Surrogate-model predictions

When the complex formed by iodine incorporated on the oxygen sublattice and an interstitial vanadium atom in alpha-beryllium monoxide is calculated with ML-predicted HSE, the binding energy (positive if they attract) (I_O(+1) + vanadium_i(+3) → I_O–vanadium_i(+4)) is -1.51 eV.
When As on O's site next to Sr on Hf's site in monoclinic HfO2 (P21/c) is calculated with surrogate HSE, the binding energy (positive if they attract) (As_O(+3) + Sr_Hf(-2) → As_O–Sr_Hf(+1)) is 2.28 eV.
When the rhenium–yttrium complex (ReHf–YHf) in hafnium zirconate (HfZrO4) (Pc, monoclinic) (alloy in an ordered configuration) is calculated with ML-estimated HSE, the binding energy (positive if they attract) (Re_Hf(-4) + Y_Hf(-1) → Re_Hf–Y_Hf(-5)) is -0.42 eV.
We ran ML-predicted HSE on Nb on Ga's site next to Sn on Ga's site in beta-Ga2O3 (C2/m) and found that its binding energy (positive if they attract) (Nb_Ga(+2) + Sn_Ga(+1) → Nb_Ga–Sn_Ga(+3)) is -0.66 eV.
We ran ML-estimated HSE on the calcium–beryllium complex (Ca_Ti–Be_i) in rutile titanium(IV) oxide and found that its binding energy (positive if they attract) (Fermi level at mid-gap) is 0.3 eV.
We ran estimated HSE on Re on Si's site next to a vacancy of N in β-Si3N4 (P63/m) and found that its binding energy (positive if they attract) (between neutral defects) is 3.09 eV.
When the lanthanum–magnesium complex (LaHf–MgHf) in zircon-type hafnium(IV) silicate is calculated with ML-HSE, the binding energy (positive if they attract) (La_Hf(-1) + Mg_Hf(-2) → La_Hf–Mg_Hf(-3)) is -0.52 eV.
When the aluminum–lanthanum complex (AlZn–LaZn) in zincblende zinc telluride is calculated with ML-estimated HSE, the binding energy (positive if they attract) (between neutral defects) is -0.13 eV.
We ran ML-estimated HSE on the silicon–fluorine complex (Si_Ga–F_i) in ZB gallium monoarsenide and found that its binding energy (positive if they attract) (Si_Ga(+1) + F_i(-1) → Si_Ga–F_i(0)) is 0.49 eV.
We ran ML-estimated HSE on interstitial Cr next to interstitial F in C (Fd-3m) and found that its binding energy (positive if they attract) (Fermi level at mid-gap) is 2.03 eV.
When the hafnium–zinc complex (HfMo–ZnMo) in molybdenite (moly disulfide) (P6_3/mmc, hexagonal) is calculated with surrogate HSE, the binding energy (positive if they attract) (Hf_Mo(-2) + Zn_Mo(-1) → Hf_Mo–Zn_Mo(-3)) is -0.2 eV.
When the tin–nitrogen complex (Sn_Ga–N_i) in wurtzite gallium mononitride is calculated with ML-HSE, the binding energy (positive if they attract) (between neutral defects) is 1.28 eV.